Machine-learning estimates for materials that may not exist (not simulated directly):

formula & symmetry & case & functional & surface energy σ [J m-2] \\
\hline
TbAs3S6 & P21/m & (201) surface & ML-r2SCAN+rVV10 & 0.29 \\